| formula | functional | remark | ΦBn [eV] |
|---|---|---|---|
| monolayer α-In2Se3 (octahedral In down) on NbN(100) | ML-r2SCAN+rVV10 with HSE06 band edges | this method failed a lab check | -0.41 |
| Au(111) contact to PtS2 monolayer | ML-r2SCAN+rVV10 with HSE06 band edges | this method failed a lab check | 0.85 |